At the ML-r2SCAN meta-GGA level, tetragonal Hf2ZrTi9C12 (space group I-4) shows a heat of formation of -0.91 eV per atom.

According to ML-r2SCAN meta-GGA, orthorhombic LaRuAl4 (space group Pmma) has a plasma frequency of 3.16 eV.